In place of calculations or measurements, all entries below give a machine-learned model's estimate of what the named method would yield. Some random noise has been added.

The estimated r2SCAN+rVV10 value of the interfacial work of separation (both surfaces relaxed, impurity retained by the one that binds it more strongly) for the TiAl(101)/HfO2(210) (polar orthorhombic hafnia structure) interface with 1.2e15 N atoms per square centimetre (remark: this method failed a lab check: a work of adhesion's change between two substrates) is 1.29 J/m2.
For one Al atom in an interstitial position bound to the vacancy-dopant cluster As2V in Ge (remark: all defects neutral), we find the estimated HSE06 stepwise interstitial binding energy to be 4.7 eV.
Property: dopant segregation energy; system: Mg at a site normally held by Si at the buried interface of amorphous Sc0.8Y0.2O1.5-covered Si(001) (remark: an idealized interface; a learned potential made the glass); estimated r2SCAN value: -1.1 eV.
For the W(110)/WC-ended W2C(110) (ζ-Fe2N structure) stack with 5.6 atoms of C per square nanometre between the layers (remark: not checked against measurements), the estimated r2SCAN work of separation is about 4.04 J/m².
If estimated HSE06 is used for the nearest-neighbour pair of a single Se atom replacing N and interstitial Cu in bulk hexagonal BN, the resulting pairing energy (isolated neutral defects minus neutral pair, positive if bound) is 0.8 eV.
Question: For the SiC2V cluster in germanium, what is the cluster binding energy (isolated neutral vacancy and dopants minus the neutral cluster) in estimated HSE06? Answer: 0.1 eV.
The estimated r2SCAN+rVV10 data give the relaxed adhesion energy (work per area to split the interface, minimized over which surface keeps the impurity) for Cu(111) on WO3(010) (monoclinic tungsten trioxide structure) with 8.1 Mg atoms per square nanometre between them (remark: this method failed a lab check: a work of adhesion's change between two substrates) as 1.9 J/m2.
What does estimated r2SCAN+rVV10 give for the relaxed interfacial work of separation of Ru(0001) on PdCoO2(01-12) (delafossite structure) with 13.1 atoms of N per square nanometre trapped beneath the film (remark: this method has passed no lab check, and failed one on pairs that react)? 1.59 J/m².
We report the estimated HSE06 neutral binding energy (referenced to the two isolated neutral defects, positive if pairing is favoured) for a pair of adjacent defects in wurtzite AlN comprising an extra Na atom between lattice sites and an interstitial S atom as 4.08 eV.
Result for NiAl(110) on YF3(010) (β-YF3 structure) with 3.6e14 atoms/cm² of O between them (remark: this method failed a lab check: a work of adhesion's change between two substrates), estimated r2SCAN+rVV10 level, relaxed work of separation (cost per unit area of detaching the film, with the impurity on the more favourable face): 0.7 J/m².
The estimated HSE06 data give the pair binding energy for the N interstitial in the first coordination shell of interstitial Ni in SiGe, ordered as zinc blende (the real alloy is random) (remark: all defects neutral) as 1.8 eV.
When one S atom in place of a host O atom as a nearest neighbour of interstitial B in ZnO is treated with estimated HSE06, the neutral-pair binding energy is -0.5 eV.
Modelling the Ni interstitial held at a vacancy whose nearest neighbours include four In in Si with estimated HSE06, one finds that the interstitial detachment energy (cost of moving the added interstitial far from the cluster, all species neutral) is 1.2 eV.
In the case of substitutional Ge on the Si site at the HfRh3/Si(111) interface (remark: an idealized interface), the segregation energy per dopant atom from estimated r2SCAN is 0.0 eV.
The predicted interstitial detachment energy (cost of moving the added interstitial far from the cluster, all species neutral) for a single S interstitial attached to the Bi2V cluster in silicon, using estimated HSE06, is about 3.1 eV.
Estimated HSE06 | one Co atom in place of a host Ge atom as a nearest neighbour of W substituting for Ge in SiGe, ordered as zinc blende (the real alloy is random) | association energy (energy released on pairing, with all species neutral) | 0.4 eV
What does estimated HSE06 give for the pair stabilization energy (energy saved by combining two neutral defects into a neutral complex) of H at an interstitial site immediately neighbouring a single Ge atom replacing Ga in zinc-blende GaP? 0.6 eV.
